Estimated by a model fitted to DFT

We ran ML-HSE06 on a nearest-neighbor pair of substitutional hafnium on the silicon sublattice and beryllium at a silicon site in α-quartz SiO2 and found that its complex binding energy for total charge -1 is 0.58 eV.
We ran surrogate HSE06 on La on Zn's site next to S on O's site in wurtzite ZnO and found that its energy lowering upon pairing, La_Zn(+1) + S_O(0) → La_Zn–S_O(+1) is -0.16 eV.
When Ge substituting for Si paired with Zr in place of one Si atom in β-Si3N4 is calculated with ML-HSE06, the binding energy (positive if they attract) (Fermi level at mid-gap) is -0.05 eV.
When Mg on Ga's site next to P on Ga's site in beta-Ga2O3 [C2/m] is calculated with ML-estimated HSE06, the binding energy of the +1 complex is 0.99 eV.
We ran estimated HSE06 on Be at a site normally held by In and the O_In substitutional defect on neighbouring sites in c-In2O3 and found that its complex binding energy, Be_In(+1) + O_In(+2) → Be_In–O_In(+3) is 0.78 eV.
When the 1NN complex of Cu at a site normally held by Hf with interstitial Co in monoclinic HfO2 is calculated with ML-HSE06, the complex binding energy for total charge -4 is 0.63 eV.
When Ge on Sn's site next to S on O's site in cassiterite (SnO2) is calculated with estimated HSE06, the binding energy of the 0 complex is 0.34 eV.
We ran surrogate hybrid DFT (HSE06) on a pair made of a Li interstitial defect and a vanadium interstitial defect in gallium mononitride and found that its pairing energy ((Li(i)–vanadium(i))^{+1} formed from Li(i)^{+1} + vanadium(i)^{0}, energy cost of separating the pair) is 0.41 eV.
When Ge substituting for Mg beside As on the Mg site in MgO [Fm-3m] is calculated with ML-estimated HSE06, the binding energy in the neutral charge state is 1.01 eV.
When Ag at a site normally held by B with Li substituting for B as its nearest neighbour in cubic BN is calculated with ML-estimated HSE06, the energy gain upon Ag_B(0) + Li_B(-1) → Ag_B–Li_B(-1) is 1.56 eV.
When the Sb_Hf-Zn_Si complex in HfSiO4 [I41/amd] is calculated with ML-predicted HSE06, the binding energy when E_F lies at the conduction band's bottom is -1.06 eV.
We ran estimated HSE06 on the first-neighbour pair formed by Mg on the C sublattice and B at a site normally held by Si in 4H-SiC [P63mc] and found that its defect-pair binding energy for B_Si(-1) + Mg_C(0) → B_Si–Mg_C(-1) is 1.67 eV.
When a Na interstitial beside F on the As site in In0.5Ga0.5As, with In and Ga in alternate (001) planes (the real alloy is mostly random) is calculated with ML-predicted HSE06, the stabilization energy of the pair in F_As(0) + Na_i(+1) → F_As–Na_i(+1) is 0.49 eV.
We ran ML-predicted HSE06 on a complex of a carbon atom occupying a zirconium site and a La_Zr substitution in Hf0.5Zr0.5O2 in hafnia's polar orthorhombic form, with Hf and Zr in alternate (001) planes and found that its defect-pair binding energy for C_Zr(0) + La_Zr(-1) → C_Zr–La_Zr(-1) is 0.82 eV.
When interstitial C next to interstitial O in CaF2 [Fm-3m] is calculated with estimated HSE06, the energy lowering upon pairing, C_i(+3) + O_i(0) → C_i–O_i(+3) is 1.81 eV.
When Li on the Al sublattice and an extra Fe atom between lattice sites side by side in wurtzite AlN [P63mc] is calculated with surrogate HSE06, the binding energy (positive if they attract) (Fermi level at mid-gap) is 1.99 eV.
When Ti at a Zn site paired with an O vacancy in InGaZnO4 [P2/m] (an ordered alloy) is calculated with ML-HSE06, the binding energy with pair and constituents neutral is -0.23 eV.
When the Ge_C-Ni_C complex in diamond (C) is calculated with ML-estimated HSE06, the binding energy (positive if they attract) (Fermi level at mid-gap) is -0.18 eV.
When a F atom at an interstitial site beside substitutional C on the O sublattice in theta-Al2O3 is calculated with ML-predicted HSE06, the binding energy (attraction positive) for C_O(-2) + F_i(-1) → C_O–F_i(-3) is -0.52 eV.
When Au on Si's site next to interstitial N in silicon is calculated with estimated HSE06, the binding energy (Fermi level at the valence band's top) is 0.91 eV.
When a C atom at an interstitial site beside Mg at a Ga site in zinc-blende GaSb is calculated with estimated HSE06, the binding energy (Fermi level at mid-gap) is 0.39 eV.
We ran ML-HSE06 on a nearest-neighbor pair of a Be_i interstitial and a Zr vacancy in monoclinic ZrO2 and found that its binding energy in the neutral charge state is 7.64 eV.
When the nearest-neighbour pair of one N atom in place of a host S atom and a single As atom replacing W in tungstenite (WS2) [P63/mmc] is calculated with estimated HSE06, the defect-pair binding energy for As_W(-1) + N_S(0) → As_W–N_S(-1) is 0.06 eV.
When the N_i defect and Fe on the Cd sublattice on neighbouring sites in zinc-blende CdTe [F-43m] is calculated with surrogate HSE06, the neutral complex dissociation energy is 0.43 eV.